Estimates for ideal, clean interfaces

At the estimated r²SCAN+rVV10 level, R-3m Sr3V2O8(0001) on P-3m1 BaMg2Bi2(0001) shows a work of separation W_sep of 0.77 J/m².
At the estimated r²SCAN+rVV10 level, a hexagonal NbB2(10-11)/hexagonal Pd2Si(0001) stack shows a work of separation W_sep of 2.71 J/m².
According to estimated r²SCAN+rVV10, a cubic Nb3Ge(110)/hexagonal WN(10-10) stack has a work of separation W_sep of 3.39 J/m².
According to estimated r²SCAN+rVV10, Pbcn FeAl3Si2(001) on P213 FeSi(100) (remark: this method failed a lab check: work of separation) has a work of separation W_sep of 4.25 J/m².
According to estimated r²SCAN+rVV10, Fm-3m Co2MnSi(110) on P63/mmc Nb4AlC3(0001) has a work of separation W_sep of 4.54 J/m².
At the estimated r²SCAN+rVV10 level, C2/m Ga4GeO8(001) on F-43m AlSb(110) shows a work of separation W_sep of 1.93 J/m².
According to estimated r²SCAN+rVV10, a fcc Ni(100)/hexagonal Cr2AlC(10-10) stack has a work of separation W_sep of 3 J/m².
According to estimated r²SCAN+rVV10, the Os(0001)/α-MoB-structured MoB(110) interface (remark: this method has passed no lab check, and failed one on pairs that react) has a work of separation W_sep of 4.72 J/m².
At the estimated r²SCAN+rVV10 level, a defect chalcopyrite ZnAl2Te4(100)/chalcopyrite CuAlTe2(001) stack shows a work of separation W_sep of 1.43 J/m².
According to estimated r²SCAN+rVV10, a cubic MgPd(111)/cubic GaN(110) stack (remark: this method failed a lab check: work of separation) has a work of separation W_sep of 1.93 J/m².
According to estimated r²SCAN+rVV10, a cubic LaCd(110)/trigonal La2O3(01-11) stack (remark: this method failed a lab check: work of separation) has a work of separation W_sep of 1.03 J/m².
According to estimated r²SCAN+rVV10, a bcc Ta(100)/cubic BaS(100) stack (remark: this method failed a lab check: work of separation) has a work of separation W_sep of 1.09 J/m².
According to estimated r²SCAN+rVV10, the Li(110)/FeB-structured TiSi(210) interface (remark: this method has passed no lab check, and failed one on pairs that react) has a work of separation W_sep of 1.82 J/m².
At the estimated r²SCAN+rVV10 level, Pm-3m CsAu(110) on P4mm PbTiO3(100) shows a work of separation W_sep of 0.71 J/m².
According to estimated r²SCAN+rVV10, I-4 Ni3P(100) on P4/mmm MnGa(001) has a work of separation W_sep of 3.83 J/m².
According to estimated r²SCAN+rVV10, the La(111)/ZrO2(101) (tetragonal zirconia type) interface (remark: this method failed a lab check: a work of adhesion's change between two substrates) has a work of separation W_sep of 1.47 J/m².
At the estimated r²SCAN+rVV10 level, a trigonal Sc2C(0001)/hexagonal ZrNi3(10-10) stack shows a work of separation W_sep of 3.73 J/m².
According to estimated r²SCAN+rVV10, Pd(001) on MgB2(10−11) (aluminium diboride structure) (remark: this method has passed no lab check, and failed one on pairs that react) has a work of separation W_sep of 3.86 J/m².
According to estimated r²SCAN+rVV10, a fcc Al(100)/orthorhombic PdSi(011) stack has a work of separation W_sep of 2.1 J/m².
According to estimated r²SCAN+rVV10, Pm-3m ZrRu(100) on Pm-3m SrZrO3(100) (remark: this method failed a lab check: work of separation) has a work of separation W_sep of 2.04 J/m².
According to estimated r²SCAN+rVV10, P6422 TaSi2(10-11) on R-3m Sb(01-15) has a work of separation W_sep of 1.47 J/m².
According to estimated r²SCAN+rVV10, a tetragonal ZnGa2Se4(001)/tetragonal WO3(001) stack has a work of separation W_sep of 0.69 J/m².
According to estimated r²SCAN+rVV10, a hexagonal NbN(10-10)/trigonal BaZnO2(01-12) stack (remark: this method failed a lab check: work of separation) has a work of separation W_sep of 1.45 J/m².
According to estimated r²SCAN+rVV10, an orthorhombic IrGe(001)/tetragonal TiAl3(101) stack has a work of separation W_sep of 3.52 J/m².
At the estimated r²SCAN+rVV10 level, a cubic Sc3InN(110)/trigonal MgI2(0001) stack (remark: this method failed a lab check: work of separation) shows a work of separation W_sep of 0.5 J/m².
At the estimated r²SCAN+rVV10 level, Pm-3m TiRe(110) on P-3m1 Pr2O3(0001) (remark: this method failed a lab check: work of separation) shows a work of separation W_sep of 1.92 J/m².
At the estimated r²SCAN+rVV10 level, a CsCl-type LiTl(110)/cubic ZrOS(110) stack (remark: this method failed a lab check: work of separation) shows a work of separation W_sep of 1.12 J/m².
At the estimated r²SCAN+rVV10 level, a hexagonal TiSe(10-10)/orthorhombic BaTiO3(010) stack (remark: this method failed a lab check: work of separation) shows a work of separation W_sep of 1.19 J/m².
According to estimated r²SCAN+rVV10, a half-Heusler ThNiSn(110)/orthorhombic Ag2SO4(011) stack has a work of separation W_sep of 1.94 J/m².
According to estimated r²SCAN+rVV10, a tetragonal InBi(102)/cubic LaRu2(111) stack has a work of separation W_sep of 2.17 J/m².
At the estimated r²SCAN+rVV10 level, a bcc Nb(111)/cubic NiAl(111) stack shows a work of separation W_sep of 3.91 J/m².
At the estimated r²SCAN+rVV10 level, a cubic ScB12(111)/tetragonal Zr2Ni(110) stack shows a work of separation W_sep of 6.89 J/m².